Estimates from a network trained on simulations for real and hypothetical materials

We ran ML-r2SCAN with HSE06 band edges on As vacancy in Ga27As26Sb in P-3c1 (in the growth that favours it most) (remark: further charges may be stable) and found that its defect formation energy with EF halfway between the VBM and CBM is 2.29 eV. When Te_Se in gallium selenide in P6₃/mmc (in the growth that favours it most) is calculated with ML-r2SCAN+rVV10 with HSE06 band edges (remark: further charges may be stable), the defect formation energy with EF halfway between the VBM and CBM is 0.09 eV.